Surrogate-model predictions for real and hypothetical materials (not first-principles results)

ML-DFT-r2SCAN run on ZrNa2Cs2O4 (space group P-1, no. 2), temperature: 300 finished: mean lattice thermal conductivity with one isotope of each element at 300 K by the Boltzmann equation in r2SCAN = 1.01 W/(m K)
an ML model of a dielectric-dependent hybrid with spin–orbit coupling run on PbHfO3/Sr0.5Pb0.5SnO3 on LaInO3(001) (remark: this method failed a lab check) finished: hole barrier from the first layer into the second = 0.41 eV
ML-r²SCAN+rVV10 with HSE06 band edges run on cubic PtP2 (100)/orthorhombic BaTiO3 (010) finished: valence offset (film less substrate) = 2.76 eV
ML-DFT-r2SCAN run on lutetium sesquiselenide (space group Pbcn, no. 60), neutral Lu vacancy (VLu), lutetium chemical potential at its upper limit finished: formation energy = 7.68 eV
an ML model of the study of adsorption in HSE06+D4 (starting from r²SCAN's structures) run on SnCa3 (space group Pm-3m, no. 221), (210) face finished: adsorption energy of HCOO by HSE06+D4 = -3.88 eV
ML-r²SCAN+rVV10 with HSE06 band edges run on Ni(111) on MgSiN2(010) (β-NaFeO2 structure) finished: electron barrier = 3.03 eV
ML-DFT-r2SCAN run on La4CuSi2SnIr (space group P-6m2, no. 187) finished: plasma frequency = 2.26 eV
ML-r²SCAN+rVV10 run on Pr3Sc16Ti2Sb6Ir3 (space group P4/nmm, no. 129), (101) face finished: work function = 3.36 eV
ML-r²SCAN+rVV10 run on Tl3SbSe3 (space group Cm, no. 8), (111) face finished: surface energy = 0.31 J/m²
ML-r²SCAN and r²SCAN+rVV10 run on AgLaSrS3 (space group C2/m, no. 12) finished: electronic permittivity = 6.04
ML-DFT-r2SCAN run on Cu3CrO6 (space group Cmc21), (131) surface finished: surface energy = 0.47 J/m²
ML-DFT-r2SCAN run on Cu7Pt18Pd6Ir (space group R32, no. 155) finished: bulk modulus = 232 GPa
ML-DFT-HSE06 run on PtBiPrO5 (space group C2/m, no. 12), (20-1) face, from the bulk band edges (remark: 4f levels left out) finished: ionization energy = 5.25 eV
ML-r²SCAN+rVV10 run on Al16Rh7Fe (space group P1, no. 1) finished: formation energy = -0.75 eV per atom
ML-DFT-r2SCAN run on Zn2WO5 (space group C2/c), Zn and W on each other's sites, charge: 0 finished: energy to exchange two nearby atoms = 2.57 eV
ML-r²SCAN+U run on Pd6VNiNa2 (space group P21/m, no. 11) finished: plasma frequency = 2.52 eV
ML-DFT-HSE06 run on tungstic oxide (space group P21/m, no. 11), Nb substituting for W (NbW) (remark: further charges may be stable) finished: transition level above valence band (+1/0) = 0.92 eV
ML-DFT-HSE06 run on Mg3ZrO2(BO3)2 (space group P21/c) finished: predicted band gap = 5.98 eV
ML-r²SCAN+rVV10 run on a-Si0.75Sr0.25O1.03N0.48 (remark: a learned potential made the glass) finished: formation energy = -2.43 eV/atom
ML-DFT-r2SCAN run on elemental tin (space group I41/amd, no. 141), dilute Co solute finished: heat of solution from its element = 1.30 eV
ML-DFT-r2SCAN run on V8P (space group P42/mnm, no. 136) finished: plasma frequency = 3.22 eV
ML-DFT-HSE06 run on caesium fluoride (space group P-6m2, no. 187) finished: predicted band gap = 7.32 eV
ML-DFT-r2SCAN run on RhSc (space group Pm-3m, no. 221), (211) face finished: surface energy = 1.99 J/m²
ML-DFT-HSE06 run on Pt3BiNb3La2O18 (space group R3m, no. 160) finished: electronic permittivity = 5.89